Formula	Symmetry	Method	CBM effective mass [m₀]
tetragonal Rb2SrPu3BeO18	#82	ML-r²SCAN	18.3
orthorhombic Na2TiCl4	#55	ML-r²SCAN+U	12.7
cubic Rb2PaI6	#225	ML-r²SCAN+rVV10	8.0
BaPrAlTiO6	P21/m	ML-r²SCAN	1.78
triclinic C20H13BrO2S	#2	ML-r²SCAN+rVV10	6.7
monoclinic Nd2SrO4	#12	ML-r²SCAN	0.67
Sr3Al6O11(OH)2	Pc	ML-r²SCAN	0.47
Rb2AuF6	C2/m	ML-r²SCAN	8.6
monoclinic Rb4Br3F	#13	ML-r²SCAN	0.41
orthorhombic MgYGaS4	#74	ML-r²SCAN	0.227
orthorhombic Ba2MgAs2	#72	ML-r²SCAN+rVV10	0.45
monoclinic Mg2TaN3	#15	ML-r²SCAN	0.67